These calculated values have been blurred a little, so none is exact.

With the approximate r2SCAN meta-GGA functional, the (+2/+1) charge transition level above the VBM for W on Hf's site in monoclinic HfO2 (P21/c) works out to about 2.1 eV.
In the case of Sn_Ga or Sn_In at the In0.5Ga0.5P/GaAs(001) interface (1.56 × 10¹⁴ atoms per square centimeter), the impurity segregation energy (interface minus bulk In0.5Ga0.5P) from approximate HSE06 hybrid DFT is -0.09 eV.
For N substituting for O complexed with Si substituting for Ga in InGaZnO4 (P2/m, compositionally ordered alloy) (remark: the host may rearrange around N_O(+2)), the pair binding energy (positive = bound) for N_O^{••} + Si_Ga^{•} → (N_O–Si_Ga)^{•••} at the approximate r2SCAN meta-GGA level of theory is -0.8 eV.
System: Ti migration by the vacancy mechanism in YOF (R-3m, rhombohedral, on Y's site, paired with a vacancy of Y, charge -2) (remark: In r2SCAN the search met a form with two or more host atoms on other elements' sites, 2.3 eV under the path's top; The lowest form's or the saddle's largest moves, in the smaller cell and then in HSE06, add up to over 0.8 Å, so HSE06's value is less sure); functional: approximate r2SCAN meta-GGA; energy barrier for migration within the (0 0 1) plane: 3.76 eV.
Within the approximate r2SCAN meta-GGA approximation, the diffusional activation energy for migration of the Ti_Ru–V_Ru pair in Ru takes the value about 4.57 eV.
The value we adopt for the approximate r²SCAN with HSE06 band edges electron injection barrier of Nb on In2AsP(001) (remark: this method failed a lab check: a barrier's change between two contacts on one III–V crystal; this method failed a lab check: a barrier's change between two nitrides or other such compounds on Si or Ge) is 0.4 eV.
If you need the impurity segregation energy from the bulk for Si-site As at the junction of amorphous Y0.33Si0.67 with Si (sample no. 3, layer 1, site no. 3, local environment: 1 Y, 4 Si), approximate HSE06 + spin-orbit coupling gives about -1.08 eV.
Result for Si_Al or Si_Ga at the AlN/GaN(0001) interface (2.85 × 10¹⁴ atoms per square centimeter), approximate HSE06 hybrid DFT level, ΔE vs. main interface site (Ga site, 3rd atomic layer of GaN): -0.07 eV.
